Neither calculated nor measured, every value below is a machine-learned model's estimate of what the named method would find. Some random noise has been added.

Method: surrogate hybrid DFT (HSE06); property: binding energy of the complex for neutral pair from neutral constituents (energy released on pairing); structure: a defect pair of a vacant Te site and Sr incorporated on the Cd sublattice in zinc-blende cadmium telluride (F-43m, cubic); value: about 0.9 eV.
Our surrogate hybrid DFT (HSE06) estimate of the binding energy of the complex (neutral pair from neutral constituents, positive = bound) for the complex formed by iron in an interstitial position and manganese on the hafnium site in o-HfO2 (#29) is about 5.95 eV.
Q: What is the surrogate hybrid DFT (HSE06) binding energy (neutral defects, energy cost of separating the pair) for the Sb_Ge-Pd_Ge complex in Ge? A: about 1.50 eV.
Evaluating the interface segregation energy (referenced to the dopant inside the semiconductor, negative if the best interface site attracts it) for one Cr atom in an interstitial position at the plane of contact between Mo (bcc) and Si (110) (remark: an idealized interface) with surrogate DFT (r2SCAN) gives about -2.3 eV.
For a complex of one vacancy and two As and two N on adjoining lattice sites in diamond cubic Si (Fd-3m) (remark: all defects neutral), surrogate hybrid DFT (HSE06) gives the total binding energy as about 8.2 eV.
Checked the surrogate hybrid DFT (HSE06) attachment energy (one extra neutral interstitial joining a neutral cluster, positive if bound) for the F_i defect trapped by a monovacancy with three Zn substituted in its first shell in Si and got 3.5 eV.
What does surrogate DFT (r2SCAN) give for the work of separation (relaxed, with the impurity staying on whichever surface gives the lower energy) of the Pt (001)/C54-structured TiSi2 (001) boundary decorated with O at a dose of 4.3e14 cm^-2 (remark: not checked against measurements)? 3.4 J/m^2.
Checked the surrogate DFT (r2SCAN) solute segregation energy (energy with the dopant at its preferred interface site less that with it in the semiconductor) for the TaRh3/Si (110) heterointerface hosting interstitial vanadium (remark: an idealized interface) and got -2.4 eV.
Using surrogate hybrid DFT (HSE06), we find that the binding energy (positive if they attract) (between neutral defects) for the (Nb_i–W_i) defect complex in α-quartz germanium dioxide (P3121, #152) is 0.9 eV.
What does surrogate DFT (r2SCAN) give for the bulk-to-interface transfer energy (dopant energy at the best interface site minus that in the semiconductor) of the Ga-on-Si substitution located at the Si (110)/YRh5 boundary (remark: an idealized interface)? -0.9 eV.
